Estimates, from a fitted model

For each compound: ML-estimated linear thermal expansion coefficient [10⁻⁶/K]; ML-estimated formation energy [eV/atom]
Eu2C5ClO9: 16.1, -1.89
NdGe2I2: 21.1, -0.97
Sr0.9Ba0.1Ga2Si2O8: 6.2, -2.92
Na4Be2CoSiO7: 14.6, -2.41
Sr2LaNbO6: 9.1, -3.34
La2Nd3Ta2V3O20: 5.7, -3.28
GdO (Fm-3m): 11.8, -3.13
Tb5Ga3 (P63/mcm): 13.2, -0.62